Machine-learning estimates, not calculations

crystal & case & method & migration enthalpy [eV] \\
\hline
4H-SiC & S on Si moving with a neighbouring V_Si in the +2 charge state & ML-predicted r2SCAN & 5.96 \\